NiAl(110) on CeO2(110) (fluorite structure) was studied in ML-r²SCAN+rVV10 (remark: this method failed a lab check), where its work of separation equals 1.66 J/m2.

YInS₃ (No. 156) (at 300 K) was studied in ML-r²SCAN+rVV10, where its κL (isotopically pure) equals 8.3 W m-1 K-1.

Within ML-r2SCAN, Zn₂GaPbAuSe₅ (No. 121) (remark: without LO-TO splitting) is found to have a highest optical phonon frequency at Γ of 236 cm⁻¹.

Sr₆PoSe₅ (No. 12) was studied in ML-r²SCAN+rVV10, where its hole mass equals 0.76 m₀.

the interface between Mg(0001) and TiO2-terminated BaTiO₃(001) was studied in ML-r²SCAN+rVV10 (remark: this method failed a lab check), where its work of separation equals 1.51 J/m2.

Within ML-PBEsol, NaY5Ti5O18 (R3) is found to have an ε(0) of 60.2.

Sc migration by the vacancy mechanism in ScAlTe3 (Cmc21) (charge: 2, path: the easiest) was studied in ML-HSE06 on a learned potential's paths, where its Em equals 1.22 eV.

HfS₂ monolayer contacted by TiSe₂ was studied in ML-r²SCAN+rVV10, where its rigid work of separation equals 0.26 J/m2.

Within ML-HSE06, on the structure from r²SCAN, LaTlGa₂MoO₉ (No. 194) is found to have an electronic part of the relative permittivity (εel) of 4.66.

Dy₄Ga₂Ge₄Pd₂O₁₉ (No. 74) was studied in ML-r2SCAN, where its hole mass equals 2.90 m₀.

amorphous Hf₀.₈Si₀.₂O₁.₇₁N₀.₁₉ deposited on 4H-SiC was studied in ML-r²SCAN with hybrid band edges (remark: a learned potential made the glass; this method failed a lab check), where its conduction band discontinuity (Hf₀.₈Si₀.₂O₁.₇₁N₀.₁₉ relative to 4H-SiC) equals 1.00 eV.

a-Te₁₅Se₈₅ (at.%) was studied in ML-r²SCAN+rVV10 (remark: a learned potential made the glass), where its formation energy E_f equals 0.10 eV atom⁻¹.

Within an ML model of a learned potential, a-Al₂O₃–Sc₂O₃–SrO (39.5 mol% Al₂O₃, 21.8 mol% Sc₂O₃, 38.7 mol% SrO) is found to have a ρ of 3.56 g/cm³.

Os3Ir on amorphous HfSiO4 was studied in ML-r2SCAN (remark: a learned potential made the glass; this method failed a lab check), where its gate electrode EWF equals 4.79 eV.

Within ML-r²SCAN+rVV10, MgPbP₂ (No. 122) is found to have an electron band mass of 0.138 m₀.

amorphous Sc₀.₉Ge₀.₁O₁.₃₃N₀.₁₅ deposited on GaN was studied in ML-r²SCAN with hybrid band edges (remark: a learned potential made the glass; this method failed a lab check), where its conduction band discontinuity (Sc₀.₉Ge₀.₁O₁.₃₃N₀.₁₅ relative to GaN) equals 1.61 eV.

Within ML-r2SCAN, Y₂PtCu₃Al₄ (No. 115) is found to have a plasma energy ħω_p of 5.24 eV.

Within ML-r²SCAN+rVV10, a-Si₈₇N₇C₆ (density 2.292 g/cm³) (remark: a learned potential made the glass) is found to have a modulus of elasticity of 122 GPa.

Within ML-r2SCAN, La2IrNiN (P4/mmm) is found to have a ΔHf of -0.82 eV atom⁻¹.

the Ca₀.₅Pb₀.₅Zr₀.₂₅Hf₀.₇₅O₃/PbGeO₃ heterojunction, pseudomorphic on La₀.₅Bi₀.₅Sc₀.₅Lu₀.₅O₃(001) was studied in an ML model of a dielectric-dependent hybrid with spin–orbit coupling (remark: this method failed a lab check), where its conduction band discontinuity ΔEc (positive if higher in PbGeO₃) equals -3.50 eV.

Within ML-r²SCAN+U, Cu₅FeO₄ (No. 2) is found to have a modulus of rigidity (G) of 15.6 GPa.

Within ML-r2SCAN, ZrGe on CdTe(001) is found to have an interfacial energy γ of 0.51 J/m2.

Within ML-HSE06 with spin–orbit coupling, the InAs₀.₆₂₅P₀.₃₇₅/Al₀.₈₁₂₅Ga₀.₁₈₇₅As heterojunction, pseudomorphic on GaSb(110) (remark: this method failed a lab check) is found to have a conduction band discontinuity ΔEc (positive if higher in Al₀.₈₁₂₅Ga₀.₁₈₇₅As) of 0.59 eV.

a SrMg₂F₆(110) slab (No. 136) was studied in ML-r2SCAN, where its IP equals 8.48 eV.